Q: What does ML-r2SCAN give for amorphous Si50La39Mo11 oxynitride with 50% N (remark: a learned potential made the glass)?
A: The static relative permittivity εr is 17.5.

Task: estimate the ML-r2SCAN result for trigonal Pd5MgAs(2-1-11) surface [No. 162].
Answer: specific surface energy 1.29 J/m2

Q: What does ML-r2SCAN give for SrLa2Zn3 [Amm2]?
A: The shear modulus of elasticity is 16.0 GPa.

Q: What does ML-r2SCAN with HSE06 band edges give for the point defect V_As in cubic B8SbAs7 [No. 216] (remark: further charges may be stable)?
A: The (0/+) charge transition level above the VBM is 0.51 eV.

Task: estimate the ML-r2SCAN result for NiAg2Al6 [I4/mmm].
Answer: ρ(300 K) 5.7 μΩ·cm

Q: What does ML-HSE06 give for triclinic Ag3TcI2F6 [No. 2]?
A: The estimated bandgap energy is 0.17 eV.

Task: estimate the ML-r2SCAN+rVV10 result for ML WS2/NbS2.
Answer: unrelaxed interfacial cleavage energy 0.32 J/m2

Q: What does ML-r2SCAN+rVV10 give for amorphous La0.53Ta0.39Si0.08O1.264N0.444 (remark: a learned potential made the glass)?
A: The Young's modulus of elasticity is 91 GPa.

Task: estimate the ML-r2SCAN result for Al3Sn on amorphous ZrO2 (remark: a learned potential made the glass).
Answer: work of separation with slabs frozen at the interface geometry 1.81 J/m2

Q: What does ML-r2SCAN give for monoclinic Ca3Sc2GeS4 [No. 8]?
A: The bulk modulus B0 is 67 GPa.

Task: estimate the ML-r2SCAN result for orthorhombic ZrSc2InNi2 [No. 62].
Answer: shear modulus of elasticity 37.3 GPa

Task: estimate the ML-r2SCAN+rVV10 with HSE06 band edges result for Pm-3m SrTiO3(110) deposited on P-3m1 Pd3P2S8(0001).
Answer: VBO (SrTiO3 relative to Pd3P2S8) 0.30 eV

Task: estimate the ML-r2SCAN+rVV10 with HSE06 band edges result for C on O's site in Ca4Bi2O [I4/mmm] (remark: further charges may be stable).
Answer: (0/+) charge transition level above the VBM 0.01 eV

Q: What does ML-r2SCAN give for trigonal SrYCu2Si2 [No. 164]?
A: The bulk modulus B0 is 78 GPa.

Q: What does ML-r2SCAN with HSE06 band edges give for the point defect Se_F in cubic calcium fluoride (CaF2) [No. 225] (remark: further charges may be stable)?
A: The (-/0) charge transition level above the VBM is 4.89 eV.

Task: estimate the ML-BEEF-vdW, on RPBE's structures result for trigonal Al7Ge13Si4Se8(10-11) surface [No. 156].
Answer: energy of adsorption Ead of nitrogen at the BEEF-vdW level -0.07 eV

Task: estimate the ML-r2SCAN result for the (0001) surface of Ca5La18Lu2W3O44 [R-3].
Answer: specific surface energy 0.81 J/m2

Task: estimate the ML-r2SCAN result for tetragonal CoInSb(110) surface [No. 129].
Answer: work function 4.38 eV

Task: estimate the ML-r2SCAN result for monoclinic GdY17Ga6O36 [No. 8].
Answer: estimated bandgap energy 4.35 eV

Q: What does ML-r2SCAN with HSE06 band edges give for the point defect V_S in cubic ordered Mg0.25Zn0.75S [No. 215] (under the most favorable growth conditions for the defect) (remark: further charges may be stable)?
A: The ΔHf (EF = E_VBM + Eg/2) is 2.16 eV.

Q: What does ML-r2SCAN give for a dilute solid solution of tin in tungsten (W)?
A: The solution energy relative to the elemental solute is 1.84 eV.

Task: estimate the ML-r2SCAN result for monoclinic Sc6SiIn5(10-1) surface [No. 12].
Answer: work function 3.77 eV

Q: What does ML-r2SCAN and HSE06 give for triclinic BaLa2Tc2SO11 [No. 1]?
A: The high-frequency relative permittivity is 4.12.

Task: estimate the ML-r2SCAN+rVV10 result for the TiAl-terminated Ti3AlC(111)/Zn(0001) interface (remark: this method failed a lab check).
Answer: W_sep 2.96 J/m2